Estimates for ideal, clean interfaces

| Crystal | Theory | Remark | Result |
|---|---|---|---|
| cubic LuNiSb(110) with a fcc Cu(100) overlayer | ML-r2SCAN+rVV10 | this method failed a lab check: work of separation | work per unit area to separate the interface into two free surfaces 2.59 J m-2 |
| H-phase Ti2AlN(0001) with an A15 Cr3Si(111) overlayer | ML-r2SCAN+rVV10 | - | work per unit area to separate the interface into two free surfaces 4.86 J m-2 |
| hexagonal HfB2(11-20) with a rhombohedral perovskite LaCuO3(01-12) overlayer | ML-r2SCAN+rVV10 | - | work per unit area to separate the interface into two free surfaces 4.54 J m-2 |
| P21/m ZrTe3(001) on Fm-3m YH2(111) | ML-r2SCAN+rVV10 | - | work per unit area to separate the interface into two free surfaces 1.15 J m-2 |
| rhombohedral Ni3S2(10-11) with an ε-Ni3N(0001) overlayer | ML-r2SCAN+rVV10 | - | work per unit area to separate the interface into two free surfaces 2.83 J m-2 |
| cubic PbTe(110) with a rhombohedral BiFeO3(11-20) overlayer | ML-r2SCAN+rVV10 | - | work per unit area to separate the interface into two free surfaces 0.7 J m-2 |
| tetragonal TaTe4(110) with a cubic Sc3InN(100) overlayer | ML-r2SCAN+rVV10 | - | work per unit area to separate the interface into two free surfaces 2.15 J m-2 |
| orthorhombic FeAl3Si2(001) with an orthorhombic Cr3C2(001) overlayer | ML-r2SCAN+rVV10 | - | work per unit area to separate the interface into two free surfaces 3.79 J m-2 |
| monoclinic Pt3Si(11-1) with a cubic MgAg(100) overlayer | ML-r2SCAN+rVV10 | - | work per unit area to separate the interface into two free surfaces 3.02 J m-2 |
| hexagonal CdS(10-10) with a tetragonal Ga2Te5(100) overlayer | ML-r2SCAN+rVV10 | - | work per unit area to separate the interface into two free surfaces 0.36 J m-2 |
| β-DyH2(110) with a hexagonal close-packed Lu(10-10) overlayer | ML-r2SCAN+rVV10 | - | work per unit area to separate the interface into two free surfaces 1.75 J m-2 |
| CrB-type TaB(010) with a tetragonal ZrAl3(001) overlayer | ML-r2SCAN+rVV10 | - | work per unit area to separate the interface into two free surfaces 4.07 J m-2 |
| orthorhombic SrSi6N8(010) with a face-centered cubic Rh(111) overlayer | ML-r2SCAN+rVV10 | this method failed a lab check: work of separation | work per unit area to separate the interface into two free surfaces 3.03 J m-2 |
| Zr(0001) on CaMoO4(001) (scheelite structure) | ML-r2SCAN+rVV10 | this method failed a lab check: a work of adhesion's change between two substrates | reversible work per unit area to separate the interface into two free surfaces 2.79 J m-2 |
| cubic TiN(100) with a hexagonal TaB2(10-12) overlayer | ML-r2SCAN+rVV10 | - | work per unit area to separate the interface into two free surfaces 3.25 J m-2 |
| rhombohedral BaGeF6(10-10) with a hexagonal Ru7B3(10-10) overlayer | ML-r2SCAN+rVV10 | this method failed a lab check: work of separation | work per unit area to separate the interface into two free surfaces 0.51 J m-2 |
| half-Heusler NbFeSb(110) with a cubic RuAl(110) overlayer | ML-r2SCAN+rVV10 | this method failed a lab check: work of separation | work per unit area to separate the interface into two free surfaces 4.47 J m-2 |
| tetragonal Ga2AsP(112) [zincblende (110)] with an orthorhombic BaB2Se6(001) overlayer | ML-r2SCAN+rVV10 | - | work per unit area to separate the interface into two free surfaces 0.27 J m-2 |
| tetragonal SnO2(100) with a rock-salt ThGe(100) overlayer | ML-r2SCAN+rVV10 | this method failed a lab check: work of separation | work per unit area to separate the interface into two free surfaces 1.86 J m-2 |
| cubic TbNiSb(100) with a cubic CsBr(110) overlayer | ML-r2SCAN+rVV10 | - | work per unit area to separate the interface into two free surfaces 0.64 J m-2 |
| cubic BaMoO3(111) with a hexagonal BaAg5(0001) overlayer | ML-r2SCAN+rVV10 | - | work per unit area to separate the interface into two free surfaces 2.06 J m-2 |
| tetragonal TaO2(110) with a hexagonal SrPd5(0001) overlayer | ML-r2SCAN+rVV10 | - | work per unit area to separate the interface into two free surfaces 1.92 J m-2 |
| cubic CeO2(110) with a trigonal Er2O2Se(01-11) overlayer | ML-r2SCAN+rVV10 | - | work per unit area to separate the interface into two free surfaces 1.08 J m-2 |
| C2/c Nb2O5(111) on Pnma Ca2Si(011) | ML-r2SCAN+rVV10 | - | work per unit area to separate the interface into two free surfaces 1.79 J m-2 |